A fitted model's guesses for materials that may not exist

Within ML-r2SCAN, from the Fermi surface, ZrCo2Ge2 in I4/mmm is found to have a ⟨ω$_{p}$⟩ of 3.9 eV.

rhombohedral Pr$_{3}$Nd$_{9}$Ir$_{16}$ in R32, No. 155 was studied in ML-r²SCAN, where its Drude plasma frequency equals 1.7 eV.

Within ML-r²SCAN, tetragonal TaV$_{2}$W$_{3}$Mo$_{6}$ in P-4, No. 81 is found to have a Drude plasma frequency of 6.3 eV.

rhombohedral Pt$_{12}$In$_{3}$Sn in R-3m, No. 166 was studied in ML-r²SCAN, where its Drude plasma frequency equals 3.2 eV.